Estimates for ideal, clean interfaces

According to ML-estimated r2SCAN+rVV10, Pnma Ni2Si(001) on C2/c Nb2O5(100) (remark: this method failed a lab check: work of separation) has a work of separation of 1.33 J/m².

At the ML-estimated r2SCAN+rVV10 level, SrS(100) (Fm-3m)/BaBiO3(111) (C2/m) shows a work of separation of 0.78 J/m².

According to ML-estimated r2SCAN+rVV10, MoC(10-10) (P-6m2)/Rb2Te(110) (Fm-3m) (remark: this method failed a lab check: work of separation) has a work of separation of 0.75 J/m².

According to ML-estimated r2SCAN+rVV10, YbSi2(11-21) (P6/mmm)/MgV2O6(10-1) (C2/m) (remark: this method failed a lab check: work of separation) has a work of separation of 1.32 J/m².

At the ML-estimated r2SCAN+rVV10 level, TaO2(110) (P42/mnm)/NdHg(111) (Pm-3m) shows a work of separation of 2.05 J/m².

At the ML-estimated r2SCAN+rVV10 level, I-42m NiSi3P4(102) on Fd-3m Y2Ti2O7(110) shows a work of separation of 1.16 J/m².

At the ML-estimated r2SCAN+rVV10 level, CoSn(0001) (P6/mmm)/La10Si8O3(10-10) (P6/mmm) shows a work of separation of 2.93 J/m².

According to ML-estimated r2SCAN+rVV10, V3B2(100) (P4/mbm)/XeF2(101) (I4/mmm) (remark: this method failed a lab check: work of separation) has a work of separation of 4.71 J/m².

According to ML-estimated r2SCAN+rVV10, LuIr2(100) (Fd-3m)/V(110) (Im-3m) has a work of separation of 4.91 J/m².

According to ML-estimated r2SCAN+rVV10, Ti2N(110) (P42/mnm)/Ti5Si4(100) (P41212) has a work of separation of 3.85 J/m².

At the ML-estimated r2SCAN+rVV10 level, InS(100) (Pnnm)/RuSi(110) (P213) shows a work of separation of 1.28 J/m².

According to ML-estimated r2SCAN+rVV10, LaYO3(100) (Pnma)/AlInAs2(001) (P-4m2) [zincblende (100)] has a work of separation of 0.96 J/m².

At the ML-estimated r2SCAN+rVV10 level, HfSiS(001) (P4/nmm)/ZrO2(100) (Pca21) (remark: this method failed a lab check: work of separation) shows a work of separation of 1.97 J/m².

According to ML-estimated r2SCAN+rVV10, AgScO2(0001) (R-3m)/Al5C3N(0001) (P63/mmc) has a work of separation of 1.62 J/m².

According to ML-estimated r2SCAN+rVV10, YSi2(10-10) (P6/mmm)/Ta3AlC2(0001) (P63/mmc) has a work of separation of 3.81 J/m².

At the ML-estimated r2SCAN+rVV10 level, Sc2Si2O7(110) (C2/m)/Li2CeP2(0001) (P-3m1) shows a work of separation of 0.64 J/m².

At the ML-estimated r2SCAN+rVV10 level, Pm-3m HoRh(100) on R3m InSe(0001) (remark: this method failed a lab check: work of separation) shows a work of separation of 1.86 J/m².

At the ML-estimated r2SCAN+rVV10 level, LiZn(100) (Fd-3m)/YGa2(0001) (P6/mmm) shows a work of separation of 1.88 J/m².

According to ML-estimated r2SCAN+rVV10, ZrGe2(010) (Cmcm)/TmOI(001) (P4/nmm) (remark: this method failed a lab check: work of separation) has a work of separation of 0.87 J/m².

At the ML-estimated r2SCAN+rVV10 level, Fd-3m Si(110) on Fm-3m NiO(100) shows a work of separation of 1.2 J/m².

According to ML-estimated r2SCAN+rVV10, CoSi2(110) (Fm-3m)/CoSn(0001) (P6/mmm) has a work of separation of 4.04 J/m².

According to ML-estimated r2SCAN+rVV10, Mo(110) (Im-3m)/Ta3B2(111) (P4/mbm) has a work of separation of 5.24 J/m².

At the ML-estimated r2SCAN+rVV10 level, Tc(10-11) (P63/mmc)/Co2MnSi(110) (Fm-3m) shows a work of separation of 4.94 J/m².

According to ML-estimated r2SCAN+rVV10, LiGa(110) (Fd-3m)/ScB12(110) (Fm-3m) has a work of separation of 2.74 J/m².

At the ML-estimated r2SCAN+rVV10 level, ZrTe5(021) (Cmcm)/NbP(101) (I41md) shows a work of separation of 1.4 J/m².

According to ML-estimated r2SCAN+rVV10, YB2(10-11) (P6/mmm)/Na3OCl(100) (Pm-3m) (remark: this method failed a lab check: work of separation) has a work of separation of 1.31 J/m².

At the ML-estimated r2SCAN+rVV10 level, P6222 NbGe2(10-11) on P2/c YTaO4(001) (remark: this method failed a lab check: work of separation) shows a work of separation of 1.14 J/m².

According to ML-estimated r2SCAN+rVV10, Pm-3m Pd3Sn(110) on R-3m RbHoO2(10-11) (remark: this method failed a lab check: work of separation) has a work of separation of 1.12 J/m².

At the ML-estimated r2SCAN+rVV10 level, TaB(010) (Cmcm)/ScS(100) (Fm-3m) shows a work of separation of 2.4 J/m².

At the ML-estimated r2SCAN+rVV10 level, the ScN(001) (rock salt structure)/Pd(001) interface (remark: this method failed its lab check) shows a work of separation of 2.07 J/m².

At the ML-estimated r2SCAN+rVV10 level, LaCu2(10-11) (P6/mmm)/Sr2Ru3O10(100) (C2/m) shows a work of separation of 3.15 J/m².

According to ML-estimated r2SCAN+rVV10, Co(100) (Fm-3m)/K2SnCl6(100) (Fm-3m) (remark: this method failed a lab check: work of separation) has a work of separation of 0.39 J/m².